Machine-learning estimates, not calculations

According to ML-r²SCAN+rVV10, cubic Nb$_3$Pt(100)/cubic lanthanum monosulfide (100) has a work of separation of 2.18 J/m².
According to ML-r²SCAN+rVV10, P63/mmc Ta2AlC(0001) on Fm-3m SrF2(111) (remark: this method failed a lab check: work of separation) has a work of separation of 0.66 J/m².